| Formula | Method | Remark | Result |
|---|---|---|---|
| F-43m GaN(111)A on P-4m2 HgCdTe2(001) [zincblende (100)] | ML-r2SCAN+rVV10 with HSE06 band edges | - | valence band step from HgCdTe2 to GaN -1.63 eV |
| 4H SiC (0001)A covered by orthorhombic BaPbO3 (110) | ML-r2SCAN+rVV10 with HSE06 band edges | - | valence band step from SiC to BaPbO3 -0.29 eV |
| monoclinic Ta2O5 (100) covered by α-BaCu2S2 (001) | ML-r2SCAN+rVV10 with HSE06 band edges | - | valence band step from Ta2O5 to BaCu2S2 3.72 eV |
| rhombohedral Ge4As2Te7 (0001) covered by hexagonal BaAgP (10-10) | ML-r2SCAN+rVV10 with HSE06 band edges | - | valence band step from Ge4As2Te7 to BaAgP 0.28 eV |
| I4/mmm Ca2ZnN2(001) on Fd-3m Si(110), fit 2 | ML-r2SCAN+rVV10 with HSE06 band edges | - | valence band step from Si to Ca2ZnN2 0.19 eV |
| P21/c Ba3As14(011) on Cmc21 Bi2SiO5(100) | ML-r2SCAN+rVV10 with HSE06 band edges | - | valence band step from Bi2SiO5 to Ba3As14 2.10 eV |
| P3221 SiO2(10-10) on R-3c LaAlO3(10-14), fit 2 | ML-r2SCAN+rVV10 with HSE06 band edges | - | valence band step from LaAlO3 to SiO2 -1.51 eV |
| rhombohedral KLuS2 (0001) covered by pyrochlore Ca2Ta2O7 (100) | ML-r2SCAN+rVV10 with HSE06 band edges | - | valence band step from KLuS2 to Ca2Ta2O7 -0.89 eV |
| tetragonal TeO2 (100) covered by cubic CdS (110), lattice match 2 | ML-r2SCAN+rVV10 with HSE06 band edges | - | valence band step from TeO2 to CdS 0.70 eV |
| monoclinic V2Se9 (110) covered by rock-salt KF (100) | ML-r2SCAN+rVV10 with HSE06 band edges | - | valence band step from V2Se9 to KF -2.97 eV |
| orthorhombic ScAlN2 (110) [wurtzite (10-10)] covered by orthorhombic BaAu2P4 (001), lattice match 2 | ML-r2SCAN+rVV10 with HSE06 band edges | - | valence band step from ScAlN2 to BaAu2P4 1.77 eV |
| R-3m LiCoO2(10-14) on I-42d CuGaSe2(110) | ML-r2SCAN+rVV10 with HSE06 band edges | - | valence band step from CuGaSe2 to LiCoO2 -1.54 eV |
| SnSb2As4 (0001) [R-3m] covered by trigonal ZrS2 (0001) | ML-r2SCAN+rVV10 with HSE06 band edges | - | valence band step from SnSb2As4 to ZrS2 -1.44 eV |
| cubic GaAs (110) covered by rock-salt LiH (100) | ML-r2SCAN+rVV10 with HSE06 band edges | - | valence band step from GaAs to LiH -1.40 eV |
| Pnma GeSe(001) on P42/ncm AuBr(001), fit 2 | ML-r2SCAN+rVV10 with HSE06 band edges | - | valence band step from AuBr to GeSe 0.93 eV |
| rhombohedral RbTbSe2 (11-20) covered by rock-salt HoN (100) | ML-r2SCAN+rVV10 with HSE06 band edges | 4f levels left out | valence band step from RbTbSe2 to HoN 0.72 eV |